Estimates from a network trained on simulations for known or invented materials (not calculations)

When amorphous Cu59Bi32Mg9 oxide is calculated with ML-r2SCAN+rVV10 (remark: a learned potential made the glass), the formation energy is -1.25 eV/atom. When 32.3Al₂O₃-49.6SiO₂-12La₂O₃-6B₂O₃ glass (mol%) is calculated with ML-r2SCAN+rVV10 (remark: a learned potential made the glass), the formation energy is -3.18 eV/atom. When 61.1ZrO₂-22.9La₂O₃-16Y₂O₃ glass (mol%) is calculated with ML-r2SCAN+rVV10 (remark: a learned potential made the glass), the formation energy is -3.75 eV/atom. When Si₀.₇₈B₀.₂₂O₁.₃₉₈N₀.₃₂₈ glass is calculated with ML-r2SCAN+rVV10 (remark: a learned potential made the glass), the formation energy is -2.45 eV/atom. When Sr₂₀As₆Sb₅Se₆₉ glass is calculated with ML-r2SCAN+rVV10 (remark: a learned potential made the glass), the formation energy is -0.60 eV/atom. We ran ML-r2SCAN+rVV10 on 82MgO-12.4P₂O₅-5.6HfO₂ glass (mol%) (remark: a learned potential made the glass) and found that its formation energy is -2.95 eV/atom. When amorphous Ge45Y39Hf16 oxynitride with 20% N is calculated with ML-r2SCAN+rVV10 (remark: a learned potential made the glass), the formation energy is -2.56 eV/atom. When amorphous Si44B39K17 oxide is calculated with ML-r2SCAN+rVV10 (remark: a learned potential made the glass), the formation energy is -2.74 eV/atom. When amorphous Ge43Sb12Se25Ti20 is calculated with ML-r2SCAN+rVV10 (remark: a learned potential made the glass), the formation energy is -0.26 eV/atom. When Si₀.₈₉Mg₀.₁₁O₀.₇₇₄N₀.₇₄₄ glass is calculated with ML-r2SCAN+rVV10 (remark: a learned potential made the glass), the formation energy is -1.95 eV/atom. We ran ML-r2SCAN+rVV10 on amorphous In72Ga22Sn6 oxide (remark: a learned potential made the glass) and found that its formation energy is -1.82 eV/atom. When amorphous Mo49Sr27Ti24 oxide is calculated with ML-r2SCAN+rVV10 (remark: a learned potential made the glass), the formation energy is -2.82 eV/atom. We ran ML-r2SCAN+rVV10 on 71.8TiO₂-19.2Ta₂O₅-9Al₂O₃ glass (mol%) (remark: a learned potential made the glass) and found that its formation energy is -3.19 eV/atom. We ran ML-r2SCAN+rVV10 on amorphous Fe48Ge25Ba15Ti12 oxide (remark: a learned potential made the glass) and found that its formation energy is -2.35 eV/atom. We ran ML-r2SCAN+rVV10 on 46SnO₂-29ZnO-25SiO₂ glass (mol%) (remark: a learned potential made the glass) and found that its formation energy is -2.02 eV/atom. We ran ML-DFT (r2SCAN) on amorphous Ni59Zr24Sr13Mg4 (remark: a learned potential made the glass) and found that its formation energy is -0.17 eV/atom. When amorphous Si70Al18Ta12 oxynitride with 50% N is calculated with ML-r2SCAN+rVV10 (remark: a learned potential made the glass), the formation energy is -1.99 eV/atom. When amorphous Ti5Se95 is calculated with ML-r2SCAN+rVV10 (remark: a learned potential made the glass), the formation energy is 0.00 eV/atom. When Hf₀.₄₂Zr₀.₃₈Ta₀.₂O₁.₉₁₇N₀.₁₂₂ glass is calculated with ML-r2SCAN+rVV10 (remark: a learned potential made the glass), the formation energy is -3.44 eV/atom. We ran ML-r2SCAN+rVV10 on 67.5SiO₂-17.9P₂O₅-14.6Y₂O₃ glass (mol%) (remark: a learned potential made the glass) and found that its formation energy is -3.01 eV/atom. When Ta₅₆S₃₂Se₁₂ glass is calculated with ML-r2SCAN+rVV10 (remark: a learned potential made the glass), the formation energy is -0.65 eV/atom. We ran ML-r2SCAN+rVV10 on 55GeO₂-29MgO-16TeO₂ glass (mol%) (remark: a learned potential made the glass) and found that its formation energy is -1.94 eV/atom. When amorphous Co58P33C9 is calculated with ML-DFT (r2SCAN) (remark: a learned potential made the glass), the formation energy is -0.14 eV/atom. When 53B₂O₃-36Lu₂O₃-6P₂O₅-5Li₂O glass (mol%) is calculated with ML-r2SCAN+rVV10 (remark: a learned potential made the glass), the formation energy is -3.04 eV/atom. When Si₆₃N₅H₃₂ glass (density 1.175 g/cm³) is calculated with ML-r2SCAN+rVV10 (remark: a learned potential made the glass), the formation energy is 0.14 eV/atom. We ran ML-r2SCAN+rVV10 on 55HfO₂-36ZrO₂-9BaO glass (mol%) (remark: a learned potential made the glass) and found that its formation energy is -3.69 eV/atom. When 51.5HfO₂-22.7Nb₂O₅-13.5TiO₂-12.3MgO glass (mol%) is calculated with ML-r2SCAN+rVV10 (remark: a learned potential made the glass), the formation energy is -3.28 eV/atom. When Al₀.₉₅Hf₀.₀₅O₁.₁₄₇N₀.₂₅₂ glass is calculated with ML-r2SCAN+rVV10 (remark: a learned potential made the glass), the formation energy is -2.88 eV/atom. We ran ML-r2SCAN+rVV10 on amorphous Zr55P41Y4 oxide (remark: a learned potential made the glass) and found that its formation energy is -3.19 eV/atom. When 71SiO₂-29Lu₂O₃ glass (mol%) is calculated with ML-r2SCAN+rVV10 (remark: a learned potential made the glass), the formation energy is -3.32 eV/atom. When 75.8ZnO-24.2In₂O₃ glass (mol%) is calculated with ML-r2SCAN+rVV10 (remark: a learned potential made the glass), the formation energy is -1.63 eV/atom. We ran ML-DFT (r2SCAN) on amorphous Fe59B35Mg6 (remark: a learned potential made the glass) and found that its formation energy is -0.02 eV/atom.